A fitted model's guesses for materials that may not exist (not calculations).

Hf₀.₄₅Nb₀.₄₄Al₀.₁₁O₂.₁₆₅ glass by ML-r2SCAN (remark: a learned potential made the glass) → static dielectric constant 18.8
R3̄m CaCN₂(011̄2) covered by Pnma TaVO₅(101) by ML-r2SCAN+rVV10 (remark: this method failed a lab check) → work of separation 0.74 J/m²
crystalline W₃TiN₄–a-HfO₂ interface, with 2 O/nm² at the interface by ML-r2SCAN (remark: a learned potential made the glass) → unrelaxed work of separation 3.67 J/m²
AuBi₂Pd₅ [Pmma], (013) surface plane by ML-r2SCAN → surface energy 0.86 J/m²
TiRu5 [Cmmm] by ML-HSE06 → predicted band gap 0.00 eV
Li3SrMnN3 [P213] by ML-r2SCAN+rVV10 → energy of formation -0.71 eV per atom
C4H10N12O2 [Cc], (11-2) surface, from the bulk band edges by ML-HSE06 → ionization potential 7.11 eV
B₂S₄Sr [P2₁/c] by ML-r2SCAN → mean electron mass 1.57 electron masses